Estimates for ideal, clean interfaces

- marcasite-type CuSe2(010)/orthorhombic ScAlO3(001) interface: ML-predicted r2SCAN+rVV10 (remark: this method failed a lab check: work of separation) interfacial work of separation 0.87 J/m²
- trigonal La2O2S(0001)/hexagonal InN(0001)A interface: ML-predicted r2SCAN+rVV10 interfacial work of separation 1.66 J/m²
- P6422 TaSi2(10-11) on P-3m1 ThCu2P2(0001): ML-predicted r2SCAN+rVV10 (remark: this method failed a lab check: work of separation) interfacial work of separation 1.78 J/m²
- bcc K(100)/spinel MgIn2S4(100) interface: ML-predicted r2SCAN+rVV10 (remark: this method failed a lab check: work of separation) interfacial work of separation 1.7 J/m²
- cubic HfC(100)/AlB2-type YSi2(10-11) interface: ML-predicted r2SCAN+rVV10 interfacial work of separation 1.59 J/m²
- orthorhombic Nb3B4(001)/tetragonal BaO2(110) interface: ML-predicted r2SCAN+rVV10 (remark: this method failed a lab check: work of separation) interfacial work of separation 4.5 J/m²
- C15 YNi2(100)/rhombohedral GaF3(01-12) interface: ML-predicted r2SCAN+rVV10 (remark: this method failed a lab check: work of separation) interfacial work of separation 3.09 J/m²
- P63/mmc Ti2AlC(0001) on Pa-3 RuS2(100): ML-predicted r2SCAN+rVV10 (remark: this method failed a lab check: work of separation) interfacial work of separation 3.83 J/m²
- bcc Mo(100)/CsCl-type PrHg(100) interface: ML-predicted r2SCAN+rVV10 interfacial work of separation 3.23 J/m²
- hexagonal Ti5Si3(10-11)/trigonal CaMg2Bi2(10-11) interface: ML-predicted r2SCAN+rVV10 (remark: this method failed a lab check: work of separation) interfacial work of separation 1.59 J/m²
- orthorhombic Pt3Ge2(100)/orthorhombic MgGeN2(100) interface: ML-predicted r2SCAN+rVV10 (remark: this method failed a lab check: work of separation) interfacial work of separation 2.29 J/m²
- hexagonal Ru(0001)/cubic BaNbO3(110) interface: ML-predicted r2SCAN+rVV10 interfacial work of separation 1.93 J/m²